Estimates for ideal, clean interfaces

crystal, theory, remark, result
Ni(001)–Al-ended Ti3AlC2(0001) (312 MAX type) interface, ML-estimated r²SCAN+rVV10, "this method has passed no lab check, and failed one on pairs that react", reversible work per unit area to separate the interface into two free surfaces 4.55 J/m2
NaErS2(10-14)/CaGeN2(001) stack, ML-estimated r²SCAN+rVV10, -, work per unit area to separate the interface into two free surfaces 1.19 J/m2
AlAs(111)B/TlInSe2(100) stack, ML-estimated r²SCAN+rVV10, -, work per unit area to separate the interface into two free surfaces 0.84 J/m2
Pd4Se(110)/LaOS(110) stack, ML-estimated r²SCAN+rVV10, this method failed a lab check: work of separation, work per unit area to separate the interface into two free surfaces 1.93 J/m2